Crystal  Space group  Case  Functional  Defect formation enthalpy ΔH_f [eV]
VAl₁₀  Fd3̄m, No. 227  Vac_Al⁰, in the aluminum-rich limit  ML-r2SCAN meta-GGA  0.68
PrHo9Ni6Pt2  Pc  neutral Ho vacancy, Ho-rich  ML-r2SCAN meta-GGA  2.50
Sc₂SnN  P6₃/mmc, No. 194  V_N⁰, in the nitrogen-rich limit  ML-r2SCAN meta-GGA  5.15
lithium aluminum disulfide  I4̄2d, No. 122  V_S⁰, in the sulfur-rich limit  ML-r2SCAN+rVV10  4.35
Ta₂Bi₂O  Pnc2, No. 30  V_Ta⁰, in the tantalum-rich limit  ML-r2SCAN meta-GGA  1.86
Rb3La2AuSe4  R-3m  neutral Se vacancy, Se-rich  ML-r2SCAN meta-GGA  4.88
KAlGe  P63/mmc  neutral Ge vacancy, Ge-rich  ML-r2SCAN meta-GGA  2.59
MgAlC  R3̄m, No. 166  V_Mg⁰, in the magnesium-rich limit  ML-r2SCAN meta-GGA  1.59
Tl3CrSe4  I-43m  neutral Se vacancy, Se-rich  ML-r2SCAN meta-GGA  1.26
Tb₃ScPo₄Sb₃Te  Ima2, No. 46  V_Po⁰, in the polonium-rich limit  ML-r2SCAN+rVV10  1.81
PtSi2  Cmce  neutral Pt vacancy, Pt-rich  ML-r2SCAN meta-GGA  2.77
Ba9Sc2Si6O24  R-3  neutral O vacancy, O-rich  ML-r2SCAN+rVV10  6.08
TmScO₃  Ibca, No. 73  V_Tm⁰, in the thulium-rich limit  ML-r2SCAN meta-GGA  14.04
K₂Sr₁₄Ge₃Te₉  P1, No. 1  V_Te⁰, in the tellurium-rich limit  ML-r2SCAN+rVV10  4.46
PtSe2  C2/c  neutral Se vacancy, Se-rich  ML-r2SCAN meta-GGA  2.21
Co2Ir  I4/mcm  neutral Co vacancy, Co-rich  ML-r2SCAN meta-GGA  1.61
In(TeO₃)F  P2₁/c, No. 14  V_In⁰, in the indium-rich limit  ML-r2SCAN+rVV10  8.82
TbY₃Pt₂As₄  P6₃/mmc, No. 194  V_Tb⁰, in the terbium-rich limit  ML-r2SCAN meta-GGA  5.15
Bi₃Al₅S₁₂  Ia3̄d, No. 230  V_S⁰, in the sulfur-rich limit  ML-r2SCAN meta-GGA  2.77
Sc₃IrGa₃Si₂  P6̄2m, No. 189  V_Ga⁰, in the gallium-rich limit  ML-r2SCAN meta-GGA  1.71
LiSbSe₂  P3̄m1, No. 164  V_Sb⁰, in the antimony-rich limit  ML-r2SCAN+rVV10  1.43
BaDyO₃  P6₃/mmc, No. 194  V_O⁰, in the oxygen-rich limit  ML-r2SCAN meta-GGA  -0.09
δ-strontium metasilicate  -  V_Sr⁰, in the strontium-rich limit  ML-r2SCAN meta-GGA  10.93
SrCuP2O7  P21/c  neutral Sr vacancy, Sr-rich  ML-r2SCAN meta-GGA  11.16
C13H13BrO3  Cc  neutral O vacancy, O-rich  ML-r2SCAN meta-GGA  2.32
NbCo₂CdP₃  P2₁/m, No. 11  V_Nb⁰, in the niobium-rich limit  ML-r2SCAN+rVV10  3.11
ZrPd₂Zn₉  I4₁/amd, No. 141  V_Zn⁰, in the zinc-rich limit  ML-r2SCAN meta-GGA  0.89
BaMo₂(P₂O₇)₂  C2/c, No. 15  V_O⁰, in the oxygen-rich limit  ML-r2SCAN meta-GGA  4.27
CaAlSi2  P-3m1  neutral Si vacancy, Si-rich  ML-r2SCAN meta-GGA  1.38
Be3TeS6  P21/c  neutral S vacancy, S-rich  ML-r2SCAN meta-GGA  0.91
lanthanum selenite  P2₁/c, No. 14  V_Se⁰, in the selenium-rich limit  ML-r2SCAN meta-GGA  4.31
W₂MoAu₂Si₅  Pmmn, No. 59  V_Mo⁰, in the molybdenum-rich limit  ML-r2SCAN meta-GGA  2.69